None of the values below was calculated or measured; each is a machine-learned estimate of what the named method would yield. Some random noise has been added.

With estimated r2SCAN meta-GGA, the film-substrate work of separation (including relaxation, with the impurity remaining on the surface where it is more stable) for X2 oxyorthosilicate-structured Y2SiO5(-111) covered first with manganese at a dose of 1.5e15 cm^-2 and then with Ni(111) (remark: not checked against measurements) is 1.83 J/m^2.
For reference, the estimated r2SCAN+rVV10 relaxed film-substrate work of separation for a layer of Ag(111) on a substrate of rutile-structured IrO2(100) with 11.3 atoms/nm² of sulfur sandwiched between them (remark: this method has passed no lab check, and failed one on pairs that react) is about 1.5 J/m^2.
For Re(0001) on ζ-Fe2N-structured Mo2C(111) with 6.1e14 atoms/cm² of hydrogen trapped beneath the film (remark: this method has passed no lab check, and failed one on pairs that react), we find the estimated r2SCAN+rVV10 relaxed work of separation (cost per unit area of detaching the film, with the impurity on the more favourable face) to be 3.5 J/m^2.
Checked the estimated r2SCAN meta-GGA separation energy per unit area (after relaxation, impurity kept on the side that minimizes the energy) for Au(001) on MnP-structured NiGe(011) with nitrogen at 5.6 atoms per nm² trapped beneath the film (remark: not checked against measurements) and got 1.3 J/m^2.
We report the estimated r2SCAN+rVV10 relaxed work of separation (impurity left on the energetically preferred surface) for the interface between CoAl(110) and Mo-terminated A15-structured Mo3Si(001) containing an amount of boron equivalent to 0.54 ML (remark: this method has passed no lab check, and failed one on pairs that react) as 4.04 J/m^2.
The estimated r2SCAN meta-GGA data give the impurity-modified work of separation for the Rh(111)/lithium niobate-structured LiNbO3(11-20) interface with sulfur at a dose of 3.3e14 cm^-2 (remark: not checked against measurements) as 0.14 J/m^2.
Note that the estimated r2SCAN+rVV10 interfacial work of separation for the Sn(100)/TaN(001) (rock salt type) junction incorporating 1.2e15 manganese atoms per square centimetre (remark: this method has passed no lab check, and failed one on pairs that react) is 4.3 J/m^2.
The table lists the estimated r2SCAN+rVV10 relaxed interfacial work of separation for Pb(111)/Ti-terminated 211 MAX-structured Ti2AlC(0001) with a sheet density of 1.2e15 titanium atoms per cm² between film and substrate (remark: this method has passed no lab check, and failed one on pairs that react) as 2.4 J/m^2.
We report the estimated r2SCAN+rVV10 relaxed interfacial work of separation for an overlayer of Al3Sc(111) on B-terminated aluminium diboride-structured HfB2(0001) with an amount of hydrogen equivalent to 0.88 ML at the buried interface (remark: this method has passed no lab check, and failed one on pairs that react) as 1.28 J/m^2.
This section concerns Ag(001) on TaN(10-10) (tungsten carbide type) with titanium impurities at 6.5e14 cm⁻² where the two meet (remark: not checked against measurements), whose separation energy per unit area (after relaxation, impurity kept on the side that minimizes the energy) in estimated r2SCAN meta-GGA is 2.19 J/m^2.
The work of adhesion (energy per area to part the interface into relaxed surfaces, leaving the impurity where the energy is lower) that estimated r2SCAN+rVV10 assigns to the Mo(110)/SrO-terminated cubic perovskite-structured SrTiO3(001) boundary decorated with hydrogen at an areal density of 6.6 nm^-2 (remark: this method failed a lab check: a work of adhesion's change between two substrates) is 0.73 J/m^2.
Here the relaxed interfacial work of separation for an interface holding 5.2 hydrogen atoms per square nanometre between CuAu(101) and calcium hexaboride-structured YB6(111) (remark: not checked against measurements) is given by estimated r2SCAN meta-GGA as 0.99 J/m^2.
Property: work of separation (relaxed, with the impurity staying on whichever surface gives the lower energy); system: Ti(0001) in contact with Ga-terminated 211 MAX-structured Ti2GaC(0001) across an interface containing chromium at a coverage of 0.43 ML (remark: this method has passed no lab check, and failed one on pairs that react); estimated r2SCAN+rVV10 value: about 3.93 J/m^2.
Q: What is the estimated r2SCAN+rVV10 relaxed interfacial work of separation for an interface holding 1.1e15 hydrogen atoms per square centimetre between Al(001) and molybdenum disilicide-structured MoSi2(001) (remark: this method has passed no lab check, and failed one on pairs that react)? A: 0.9 J/m^2.
Evaluating the relaxed work of adhesion for a film of NiAl(110) on C40-structured VSi2(11-21) with 4.8 atoms/nm² of manganese at the interface (remark: not checked against measurements) with estimated r2SCAN meta-GGA gives 2.6 J/m^2.
Question: For Au(001) on rock salt-structured NaCl(110) with 9.1 hydrogen atoms per square nanometre trapped beneath the film (remark: this method failed a lab check: a work of adhesion's change between two substrates), what is the relaxed adhesion energy (work per area to split the interface, minimized over which surface keeps the impurity) in estimated r2SCAN+rVV10? Answer: 0.37 J/m^2.
The short answer is that the estimated r2SCAN meta-GGA work of separation for MnP-structured PtSi(111) covered first with sulfur at 9.0 atoms per nm² and then with Mo(110) (remark: not checked against measurements) is 0.6 J/m^2.
